Output of a DFT surrogate for materials that may not exist (not first-principles results)

| compound | symmetry | functional | stiffness coefficient c$_{66}$ [GPa] |
|---|---|---|---|
| Cr$_3$TaLi$_3$Na$_9$O$_{14}$ | P1 | ML-r²SCAN | 51.3 |
| Mg3CdS4O16 | I4/m | ML-r²SCAN | 40.9 |
| Pd$_5$IrCo$_4$Ga$_5$Tm | P$\bar{4}$m2 | ML-r²SCAN | 56.4 |
| NiCr$_2$Al$_2$MnO$_8$ | P4/mmm | ML-r2SCAN+U | 74.2 |